Neural-network predictions for real and hypothetical materials (not simulated directly):

Zn₂Pt₂Ca₃Ge₄ [Immm, #71], one germanium and one platinum atom with their lattice sites swapped, charge: 0 / ML-r²SCAN / formation energy of a close antisite pair: 0.3 eV
cubic antiperovskite K₃OI, C_O / ML-DD-RSH-CAM (remark: further charges may be stable) / (+/0) defect level above the top of the valence band: 2.8 eV
PtCo₃Zr₂ [R-3m, #166] / ML-r²SCAN / estimated band gap: 0.0 eV
non-crystalline silicon aluminum calcium oxynitride (Al/(Si+Al+Ca) = 0.37, Ca/(Si+Al+Ca) = 0.2, N/(N+O) = 0.32) / ML-r²SCAN with HSE06's shift (remark: a learned potential made the glass; this method failed a lab check) / estimated Tauc optical gap: 5.2 eV